Machine-learning estimates, not calculations

crystal  functional  remark  work of separation [J/m²]
orthorhombic CuTe(001) on wurtzite-stannite Cu2MgSiS4(010)  ML-estimated r2SCAN+rVV10  this method failed a lab check: work of separation  0.27
α-Th(110) on cubic VH2(111)  ML-estimated r2SCAN+rVV10  -  2.02